ML-r2SCAN predicts that Tl2Cu2US4 (space group No. 12) (T = 300 K) has a κL (isotopically pure) of 0.70 W/(m·K).
ML-r2SCAN+rVV10 with HSE06 band edges predicts that the hexagonal TaSi2(0001)/chalcopyrite AgInTe2(110) interface (remark: this method failed a lab check) has an electron Schottky barrier of 0.07 eV.